Estimates, from a fitted model

# ML-estimated band gap [electron volts]; ML-estimated shear modulus [GPa]; ML-estimated Debye θ [K]; ML-estimated total thermal conductivity [W/(m K)]; ML-estimated Young modulus [GPa]
K2SnI5.54Br0.46 = 1.4, 5.1, 110, 0.388, 13.1
CeTiTa0.99Nb0.01O6 = 2.4, 66, 430, 2.26, 173
BeGe0.99Si0.01P2 = 1.8, 66, 550, 47.6, 158
K2FeSi3Te8 = 1.2, 9.2, 150, 0.74, 23.7
Li0.9Na0.1AlSe2 = 4.1, 17.0, 270, 2.81, 44.2
SrEu2Ge2S6O = 2.3, 22.9, 260, 1.15, 59
Cs6Sn3As6Pb2S20 = 1.9, 11.3, 180, 0.489, 28.2
Na2AsP2S7 = 2.6, 9.6, 230, 1.10, 24.4
Zn0.3Cd2.7As2 = 0.28, 20.9, 190, 1.47, 54
Ba2Tm2Si2Ag4S11 = 2.6, 23.9, 240, 0.50, 61
Rb2HgSb(SH)S3 = 2.5, 8.5, 150, 0.429, 21.7
Cu0.288Li1.01Co0.032In1.67O4 = 2.3, 51, 430, 4.48, 133
CsNbGe2O7 = 4.1, 38.2, 370, 1.53, 101
Zn2BH8Si0.02C3.98N2O3 = 4.4, 15.3, 370, 1.81, 39.5
In0.7Ga0.42As0.3P0.58 = 1.2, 35.3, 290, 3.85, 89
Al0.38In0.62N = 2.3, 79, 500, 20.3, 200
Cd0.46Zn0.54Se = 2.1, 21.1, 220, 3.39, 58
Mo0.4Sn0.6S2 = 1.1, 24.7, 250, 4.16, 61
SrTi(SiO3)3 = 4.4, 61, 600, 2.73, 164
RbPrCdBr6 = 4.1, 7.4, 130, 0.51, 19.4
Mn0.93Hg0.07Se = 2.5, 16.9, 210, 2.31, 44.1
ZnSe0.99O0.01 = 2.6, 28.4, 270, 10.1, 75
BaS0.96Se0.04 = 3.7, 26.3, 240, 3.80, 66
AgRhZrS4 = 1.2, 25.8, 250, 1.59, 68